Estimates for ideal, clean interfaces

| Crystal | Method | Work of separation W_sep [J/m²] |
|---|---|---|
| TmIn3(100) (Pm-3m) deposited on TaC(100) (Fm-3m) | surrogate r2SCAN+rVV10 | 2.21 |
| Pm-3m NbIr3(110) on P4/mmm FePt(100) | surrogate r2SCAN+rVV10 | 6.61 |